Estimates, from a fitted model

Columns: ML-estimated formation enthalpy [eV per atom]; ML-estimated mean atomic volume [Å^3]; ML-estimated Debye temperature [K]; ML-estimated thermal conductivity k [W/(m K)]
Mg2C -0.06, 13.51, 800, 20
K2Te2O7 -1.5, 15.08, 370, 2.8
Sc5Te3 -1.1, 23.8, 260, 2.5
Ta5Mo4 -0.17, 16.83, 320, 77
CuI2 -0.23, 32.1, 130, 1.5
Gd0.2La0.8CoO2.992 -2.6, 11.20, 450, 3.6
Re3Ir2 -0.25, 14.35, 430, 55
Cs4CdCl6 -2.1, 35.5, 140, 0.46
Mg3Ta4Cu2NF27 -3.1, 13.89, 280, 1.1
Al2SiS4F2 -1.9, 18.56, 380, 3.1
LiMgO2 -2.4, 8.97, 760, 10
Sn2SO4 -1.6, 15.84, 290, 3.3
ScBr3 -2.0, 30.5, 170, 1.7
Rb2La3F11 -4.1, 16.74, 300, 2.4
NbCu2 -0.03, 13.66, 380, 56
MoGe -0.20, 15.20, 480, 10